# Learned estimates of DFT results for known or invented materials

- monoclinic BiSb7Te12 (space group #12), O dopant on a Sb site: ML-DD-RSH-CAM (remark: further charges may be stable) (1-/0) CTL below the CBM 0.44 eV
- rhombohedral Sc3SiP3Pd23 (space group #148): ML-DFT (r2SCAN) L* 77.7
- tetragonal LaGa9Al2 (space group #141): ML-DFT-LDA net spin moment 0.000 μ_B/atom
- orthorhombic Na3CoH6 (space group #62): ML-r²SCAN shifted to the HSE06 gap E_onset (direct absorption, α = 1/μm) 4.78 eV
- Bf-TiB: ML-DFT (r2SCAN) imaginary dielectric function ε2(633 nm) 17.0
- N26H42Si2 (space group P-1): ML-r²SCAN+rVV10 shifted to the HSE06 gap birefringence in the long-wavelength limit 0.070
- NaScSiO4 (space group Pnma): ML-DFT (r2SCAN) predicted hydrostatic deformation potential of the lowest direct gap (dE/d ln V) -3.73 eV
- monoclinic CaAuPdSe3 (space group #11): ML-DFT (r2SCAN) ωp,max 3.30 eV
- trigonal Mn3BeLi2O9 (space group #165), neutral missing O atom: ML-DFT (r2SCAN) change in net magnetic moment per vacancy 1.929 Bohr magnetons
- monoclinic CrOF4 (space group #14): ML-r²SCAN+rVV10 phonon band centre 369 cm^-1
- orthorhombic MgIn4Se5 (space group #33): ML-DFT (r2SCAN) predicted minimum direct band gap 1.31 eV
- orthorhombic Ca2AuAl3 (space group #69): ML-DFT (r2SCAN) density of states at the Fermi energy 0.444 per eV per atom
- triclinic La6TiF10 (space group #1): ML-r²SCAN+rVV10 shifted to the HSE06 gap predicted energy difference ΔE (absorption onset minus band gap) 0.189 eV
- trigonal MgInAlSiS6 (space group #144): ML-DFT (r2SCAN) maximum energy harvesting figure of merit 0.80 GPa
- tetragonal Ba4Se3Br (space group #139): ML-DFT (r2SCAN) imaginary dielectric function ε2 (interband only) at 5 eV 3.43
- cubic VRu (space group #221): ML-DFT (r2SCAN) elastic constant C11 383 GPa